formula & symmetry & system & functional & remark & result \\
\hline
tetragonal CuAlSe$_2$ & I-42d & copper diffusion via vacancies, ion charge: 1, path: the easiest & ML-r2SCAN on a learned potential's paths & - & E$_{mig}$ 0.80 eV \\
NaTlSr2Br6 & Pmma & - & ML-r2SCAN+rVV10 & - & electron effective mass m* 0.91 mₑ \\
Ce(001) in contact with Al-terminated LiAlO$_2$(101) & - & - & ML-r2SCAN+rVV10 & this method failed a lab check & interface separation energy 2.10 J/m^2 \\
Cs2MnPb & Cmcm & - & ML-DFT-HSE06 & - & predicted energy gap 0.77 eV \\
tetragonal Ag$_2$BeSnSe$_4$ & I-42m & $\mathrm{Al_{Be}}$ center, in the growth that favours it most & ML-r2SCAN+rVV10 with HSE06 band edges & further charges may be stable & ΔH$_f$ (E$_F$ = E$_{VBM}$ + E$_g$/2) 0.21 eV \\
monolayer BiOBr on Pb(100) & - & - & ML-r2SCAN+rVV10 & - & ideal work of separation (unrelaxed) 0.27 J/m^2 \\
amorphous SiO2/HfO2 with an oxide layer of 75% Bi and 25% Po & - & - & ML-DFT-r2SCAN & a learned potential made the glass; this method failed a lab check; the HfO2 is largely crystalline & ΔVt -0.804 V \\
amorphous P65La20Ti15 oxide & - & - & ML-r2SCAN+rVV10 & a learned potential made the glass & ΔE$_{form}$ -2.84 eV atom⁻¹ \\